Approximate values from a learned model for known or invented materials.

Crystal	Symmetry	Theory	Imaginary dielectric function ε_2 (interband only) at 0.75 eV
FeMn2Ti8	C2/m	ML-DFT-r2SCAN	40
Ca6N12ScTa7	Pm	ML-DFT-r2SCAN	13
Cu6Pd6Sc	Immm	ML-DFT-r2SCAN	50
FGa6In2P	Fm-3m	ML-DFT-r2SCAN	87
CoIrSn4Sr2	Amm2	ML-DFT-r2SCAN	31
Cu3In3Sr	Pmmn	ML-DFT-r2SCAN	62
Ca6Ge2La5Y3Zn2	R-3	ML-DFT-r2SCAN	43
GaInSn10	Cmmm	ML-DFT-r2SCAN	61